Rough figures, taken from calculations and perturbed at random

When a Si–La defect pair (Si$_\text{Hf}$–La$_\text{Hf}$) in HZO (No. 7) (an ordered alloy) is calculated with approximate HSE06 hybrid DFT (remark: La_Hf–Si_Hf(-1) can rearrange into a lower defect), the binding energy (La$_\text{Hf}$[−1] + Si$_\text{Hf}$[0] -> (La$_\text{Hf}$-Si$_\text{Hf}$)[−1], positive means attraction) is 0.94 eV.